To the reader: each result here is what a machine-learned model estimates the named functional would give, not a calculation or measurement. Some random noise has been added.

The entry for the nearest-neighbour configuration of the Sn_W substitutional defect and substitutional fluorine on the Se site in monolayer WSe2 records the ML-estimated DFT-HSE06 binding energy (energy released when two neutral defects form a neutral pair) as 2.3 eV.
The table lists the ML-estimated DFT-HSE06 binding energy of the complex (isolated defects minus complex) for neutral pair from neutral constituents for a defect pair of substitutional Cl on the S site and O at an interstitial site in 2H-S<sub>2</sub>W as 1.11 eV.
ML-estimated DFT-HSE06 complex binding energy for neutral pair from neutral constituents (positive means attraction) for an interstitial Au atom complexed with a Se-on-O substitution in C-type Y2O3: 0.6 eV.
For a nearest-neighbor Br_Se–P_Se pair in ZnSe, we find the ML-estimated DFT-HSE06 binding energy for neutral pair from neutral constituents (positive = bound) to be 2.64 eV.
We report the ML-estimated DFT-HSE06 Eb (neutral defects, positive = bound) for the B-Sb pair (Bᵢ–Sb_{Te}) in cubic cadmium(II) telluride as 1.7 eV.
Applied to Fe$_\text{i}$–Si$_\text{O}$ in monoclinic hafnium oxide (P2$_1$/c), ML-estimated DFT-HSE06 gives the binding energy (positive if they attract) (between neutral defects) as about 3.2 eV.
Estimated association energy (positive means attraction) for neutral pair from neutral constituents for P on As's site next to interstitial Nb in CuAu-I ordered InGaAs2 (P-4m2, an ordered alloy) (ML-estimated DFT-HSE06): about 0.91 eV.
Entry for a Zr vacancy defect adjacent to a substitutional Ga impurity at the Zr site in zircon (O4SiZr): ML-estimated DFT-HSE06 Eb (neutral pair from neutral constituents, energy cost of separating the pair) = about -0.1 eV.
Checked the ML-estimated DFT-HSE06 binding energy E$_{b}$ for neutral defects (positive = bound) for a defect pair of O-site Br and Ga-site Si in beta-Ga$_{2}$O$_{3}$ and got -0.6 eV.
When a nearest-neighbor Re_W–As_W pair in tungstenite (tungsten disulphide) (P6₃/mmc) is treated with ML-estimated DFT-HSE06, the E_bind for neutral defects (positive means attraction) is 0.79 eV.
For a nearest-neighbor Ca(Ge)–F(O) pair in rutile germanium dioxide, ML-estimated DFT-HSE06 gives the binding energy Eb (positive if bound) for neutral pair from neutral constituents as 4.3 eV.
